Rough figures, taken from calculations and perturbed at random.

The predicted impurity segregation energy (interface minus bulk In$_{0.25}$Ga$_{0.75}$N) for Sn_Ga or Sn_In at the In$_{0.25}$Ga$_{0.75}$N/GaN(0001) interface (0.95×10¹⁴ per cm²), using approximate r2SCAN, is about -0.2 eV.
Modelling the GaAs/Ge(001) heterojunction with Li incorporated interstitially at the interface (0.78×10¹⁴ per cm²) with approximate r2SCAN, one finds that the impurity segregation energy (interface minus bulk GaAs) is about -0.28 eV.
System: B_Al or B_In at the In$_{0.5}$Al$_{0.5}$As/InP(001) interface (1.43×10¹⁴ per cm²); functional: approximate HSE06; impurity segregation energy (interface minus bulk InP): about -0.14 eV.
The value we adopt for the approximate r2SCAN impurity segregation energy (interface minus bulk GaAs) of Zn_Al or Zn_Ga at the Al$_{0.5}$Ga$_{0.5}$As/GaAs(001) interface (0.78×10¹⁴ per cm²) is about 0.01 eV.
Q: What is the approximate r2SCAN impurity segregation energy (interface minus bulk GaAs) for Sn_Al or Sn_Ga at the AlAs/GaAs(001) interface (1.56×10¹⁴ per cm²)? A: 0.0 eV.
Within the approximate HSE06 approximation, the impurity segregation energy (interface minus bulk Si$_{0.25}$Ge$_{0.75}$) for As substituting for Ge or Si at the interface of Ge grown on Si$_{0.25}$Ge$_{0.75}$(001) (1.59×10¹⁴ per cm²) (remark: the alloy is an ordered stand-in) takes the value about 0.02 eV.
The impurity segregation energy (interface minus bulk In$_{0.5}$Ga$_{0.5}$As) obtained with approximate HSE06 for Bi_As or Bi_P at the In$_{0.5}$Ga$_{0.5}$As/InP(001) interface (1.43×10¹⁴ per cm²) is about 0.0 eV.
The approximate r2SCAN number for the energy change on moving the impurity from bulk silicon to the interface of thallium occupying Ge or Si lattice sites at the interface of Si$_{0.5}$Ge$_{0.5}$ on (001)-oriented silicon (0.84×10¹⁴ per cm²) (remark: the alloy is an ordered stand-in) is -0.24 eV.
Density functional theory with approximate r2SCAN puts the energy change on moving the impurity from bulk germanium to the interface for carbon occupying the germanium site at the interface of GaAs grown on (001)-oriented germanium (1.55×10¹⁴ per cm²) at -0.34 eV.
In the approximate r2SCAN description of Si_Al or Si_In at the In$_{0.5}$Al$_{0.5}$As/InP(001) interface (1.43×10¹⁴ per cm²), the impurity segregation energy (interface minus bulk InP) is about -0.03 eV.
The predicted impurity segregation energy (interface minus bulk Si$_{0.5}$Ge$_{0.5}$) for H as an interstitial at the interface of Si0.5Ge0.5 on Si(110) (0.6×10¹⁴ per cm²) (remark: the alloy is an ordered stand-in), using approximate r2SCAN, is about 0.00 eV.
